# Properties predicted by machine learning for possibly hypothetical materials

With ML-r2SCAN+rVV10, we obtain for Cs2NaAmBr6 [Fm-3m] a hole effective mass of 4.9 m₀.

With ML-r²SCAN, we obtain for one rhodium and one bromine atom with their lattice sites swapped in Rh8Br5B4 [Cmmm, No. 65] (charge: 0) a formation energy of a close antisite pair of 2.76 eV.

Calculations on Pmc21 AlGaN2(010) [wurtzite (10-10)] on Fmmm Cs2P3(001) with ML-r2SCAN+rVV10 with HSE06 band edges yield a valence band step from Cs2P3 to AlGaN2 of -3.26 eV.

With ML-HSE06, we obtain for Ta2CuLaO7F [P4/mmm, No. 123] a predicted band gap Eg of 3.07 eV.

With ML-HSE06, we obtain for CrCsF4 [P-62m, No. 189] a high-frequency dielectric constant ε∞ of 2.30.

Calculations on the Cu10Ni2Y (011) surface [Fmmm, No. 69] with ML-r²SCAN yield an E_surf of 1.67 J m-2.

Calculations on a neutral Y vacancy in Ca3Y2Zn9 [Immm] (Y-rich) with ML-r²SCAN yield a formation enthalpy of 2.58 eV.

With ML-r²SCAN, we obtain for the BeVIn2 (110) surface [Fm-3m, No. 225] a NH3 adsorption energy using the regularized-restored SCAN (r²SCAN) functional of -0.93 eV.

With ML-r²SCAN, we obtain for NiSi2 on 4H-SiC(0001) an interfacial energy γ of 1.57 J m-2.

With ML-r2SCAN with HSE06 band edges, we obtain for a F_O center in W2Zn2SrBa3O12 [R3m, No. 160] (remark: further charges may be stable) an ε(0/+1) − Ev of 3.81 eV.

Calculations on Ru on P's site in SrAgP [P63/mmc] with ML-HSE06 (remark: further charges may be stable) yield an ε(-1/0) − Ev of 0.20 eV.

With ML-r2SCAN+rVV10 with HSE06 band edges, we obtain for Fd-3m TiW(110) [bcc (110)] on Immm Rb2PtS2(011) (remark: this method failed a lab check) a φBn of 0.49 eV.